{"compound": "Cu3 Sn2", "space_group": "P4/mmm", "method": "ML-r²SCAN", "predicted band gap [eV]": 0.0}
{"compound": "amorphous Y37La34Hf29 oxide", "method": "ML-r2SCAN+rVV10", "remark": "a learned potential made the glass", "ΔEf [eV/atom]": -3.8}
{"compound": "Y2Th4SnSe12", "space_group": "P-31m", "system": "(0001) surface", "method": "ML-r2SCAN+rVV10", "specific surface energy [J/m^2]": 0.1}
{"compound": "F10 Hg1 Sr4", "space_group": "I4/m", "system": "(001) slab", "method": "ML-r²SCAN", "specific surface energy [J/m^2]": 0.6}